Values estimated by a neural network for possibly hypothetical materials (not simulated directly):

Ca2Cu22NiAs4 (C2/m) was studied in ML-r²SCAN (remark: probably metallic, and in good metals electrons carry most of the heat), where its minimum lattice thermal conductivity equals 0.94 W/(m K).

MgRuPtSi (F-43m) was studied in ML-r²SCAN (remark: probably metallic, and in good metals electrons carry most of the heat), where its minimum lattice thermal conductivity equals 1.07 W/(m K).

Within ML-r2SCAN+rVV10, Ba2Ta2Sn2Te9 (P2_1/c) is found to have a minimum lattice thermal conductivity of 0.257 W/(m K).

BaZn2Ga2 (P4/nmm) was studied in ML-r²SCAN (remark: probably metallic, and in good metals electrons carry most of the heat), where its minimum lattice thermal conductivity equals 0.609 W/(m K).

Within ML-r²SCAN, La6Sc5Cu3Ag6 (P4/mmm) (remark: probably metallic, and in good metals electrons carry most of the heat) is found to have a minimum lattice thermal conductivity of 0.479 W/(m K).

Within ML-r²SCAN, SrCuF5 (C2/m) is found to have a minimum lattice thermal conductivity of 0.89 W/(m K).

LaCoAsRh (P-3) was studied in ML-r²SCAN (remark: probably metallic, and in good metals electrons carry most of the heat), where its minimum lattice thermal conductivity equals 0.702 W/(m K).

Within ML-r2SCAN+rVV10, Zn3Ge3Sb3P4Pt3 (C2) (remark: probably metallic, and in good metals electrons carry most of the heat) is found to have a minimum lattice thermal conductivity of 0.732 W/(m K).

Within ML-r²SCAN, TiPd5 (F-43m) (remark: probably metallic, and in good metals electrons carry most of the heat) is found to have a minimum lattice thermal conductivity of 0.93 W/(m K).

Within ML-r²SCAN, Ba2LaZn3Al4 (P-4m2) (remark: probably metallic, and in good metals electrons carry most of the heat) is found to have a minimum lattice thermal conductivity of 0.573 W/(m K).

Within ML-r²SCAN, Ti8V7GeS24 (P2_1/m) (remark: probably metallic, and in good metals electrons carry most of the heat) is found to have a minimum lattice thermal conductivity of 1.00 W/(m K).

Zn4RuWSe2O14 (P2_1) was studied in ML-r2SCAN+rVV10, where its minimum lattice thermal conductivity equals 1.12 W/(m K).

Hf3SiN2 (P6_3/mmc) was studied in ML-r²SCAN (remark: probably metallic, and in good metals electrons carry most of the heat), where its minimum lattice thermal conductivity equals 1.17 W/(m K).

Within ML-r²SCAN, KBeH3 (Pm-3m) is found to have a minimum lattice thermal conductivity of 1.92 W/(m K).

Ti9InHf2 (P4/mmm) was studied in ML-r²SCAN (remark: probably metallic, and in good metals electrons carry most of the heat), where its minimum lattice thermal conductivity equals 0.820 W/(m K).

Within ML-r2SCAN+rVV10, Mn2IrO6 (P-1) (remark: probably metallic, and in good metals electrons carry most of the heat) is found to have a minimum lattice thermal conductivity of 1.33 W/(m K).